Estimates, from a fitted model

For each compound: ML-estimated band gap [electronvolts]; ML-estimated Young's modulus [GPa]
Tl6Cu(SeO5)2 is 2.31 34.4
Gd2Sn2S2O5 is 2.80 150
EuDy2S4 is 1.74 92
monoclinic Li2Ga2SnS6 (Cc) is 3.19 47.6
Zn0.5Cd0.5O is 2.72 100
Na2Cd(GeO3)2 (I4/mcm) is 3.81 75
Mn0.85Ba0.15Cr2O4 is 2.64 180
Ba2CdSe0.8Te0.2O6 is 3.13 138
Cu2Mn0.96Hg0.04GeS4 is 2.16 73
LiCeO3 is 3.09 148
MgGeCs2 is 0.75 13.8
CsLaCdSe3 is 2.74 31.8
Ag0.3Cu1.75Mn0.98Sn0.99Se4 is 1.21 52
RbCu3Sn2O6 is 2.06 92
Ba3B1.54Sb0.46S6 is 2.91 42.1
Cs0.8K0.2Cl is 7.92 22.7
LiTbP4H4O14 is 7.38 56
Sr2Zn2O7 is 3.97 117
KB5Pb0.95Ba0.05O9 is 3.08 65
Cd0.4Zn0.6O is 2.71 91
Cd5GaAlTe8 is 1.69 39.7
WSe1.2Te0.8 is 1.23 74
Sr2DyC0.95Si0.05O6 is 5.46 118
Rb3Sb2Cl9 is 2.80 19.4
Na2Se0.89S0.11 is 2.09 37.6
C3Ga4 is 1.57 219
LiAlSi2S5.8O0.2 is 4.04 48.1
Rb1.6K0.4PdC2 is 2.73 36.2
orthorhombic Li3Sb0.85Cl0.15S3 (Pna21) is 2.73 35.8
Sr2Cr0.9Re1.1O6 is 0.14 208
WSe1.7Te0.3 is 1.46 84
ZnSn0.94Pb0.06N2 is 1.36 176